Surrogate-model predictions

compound & method & remark & work of separation W$_{sep}$ [J m⁻²] \\
\hline
hexagonal YB$_2$(11$\bar{2}$0) on a cubic Sc$_3$InN(110) substrate & estimated r2SCAN+rVV10 & - & 2.46 \\
P42/mnm TaO2(110) on P21/c MoO2(010) & estimated r2SCAN+rVV10 & - & 1.5 \\
F-43m TiPtGe(110) on F-43m TmNiSb(110) & estimated r2SCAN+rVV10 & - & 3.48 \\
monoclinic Cu$_6$Sn$_5$(100) on a cubic NbO(110) substrate & estimated r2SCAN+rVV10 & - & 1.98 \\
cubic NiAl(110) on an orthorhombic Sr$_3$GeO(100) substrate & estimated r2SCAN+rVV10 & this method failed a lab check: work of separation & 1.32 \\
F-43m SiC(100) on P42/mnm MnO2(100) & estimated r2SCAN+rVV10 & - & 4.08 \\
cubic Cr$_3$Si(100) on a tetragonal Ta$_3$B$_2$(110) substrate & estimated r2SCAN+rVV10 & - & 5.17 \\
hexagonal Ti$_3$SiC$_2$(0001) on a rhombohedral As(0001) substrate & estimated r2SCAN+rVV10 & - & 2.63 \\
Pm-3m PrMg(110) on P21/c MoO2(100) & estimated r2SCAN+rVV10 & - & 2.82 \\
monoclinic MoO$_2$(010) on a trigonal GeO$_2$(10$\bar{1}$0) substrate & estimated r2SCAN+rVV10 & this method failed a lab check: work of separation & 2.04 \\
cubic CsH(110) on a tetragonal CuAlSe$_2$(110) substrate & estimated r2SCAN+rVV10 & - & 0.59 \\
cubic HfN(100) on a cubic CoAl(110) substrate & estimated r2SCAN+rVV10 & - & 2.84 \\
Sb(0001) on TaB(111) & estimated r2SCAN+rVV10 & this method has passed no lab check, and failed one on pairs that react & 1.48 \\
tetragonal ZrS(001) on an orthorhombic CdP$_2$(110) substrate & estimated r2SCAN+rVV10 & this method failed a lab check: work of separation & 0.5 \\
I4/mcm KN3(001) on Fd-3m ZnGa2O4(100) & estimated r2SCAN+rVV10 & - & 1.31 \\
Pmmn Cu3Al(100) on Fm-3m Be2C(111) & estimated r2SCAN+rVV10 & this method failed a lab check: work of separation & 1.33 \\
tetragonal ZrSiS(001) on a tetragonal In(110) substrate & estimated r2SCAN+rVV10 & - & 0.49 \\
tetragonal TaNi$_2$(110) on an orthorhombic InS(010) substrate & estimated r2SCAN+rVV10 & this method failed a lab check: work of separation & 2.72 \\
hexagonal V$_2$GaC(10$\bar{1}$0) on a cubic HfRu(110) substrate & estimated r2SCAN+rVV10 & - & 2.58 \\
rhombohedral MoS$_2$(0001) on a rhombohedral RbLaO$_2$(0001) substrate & estimated r2SCAN+rVV10 & - & 0.29 \\
Fm-3m LiF(100) on Pnma Sb2Se3(100) & estimated r2SCAN+rVV10 & - & 0.19 \\
cubic Nb(111) on a monoclinic BaO$_2$H$_2$(001) substrate & estimated r2SCAN+rVV10 & this method failed a lab check: work of separation & 1.58 \\
hexagonal Sc$_5$Ge$_3$(0001) on a cubic ScPt(111) substrate & estimated r2SCAN+rVV10 & - & 3.45 \\
Im-3m Li(110) on P63/mmc Tb(10-11) & estimated r2SCAN+rVV10 & - & 1.33 \\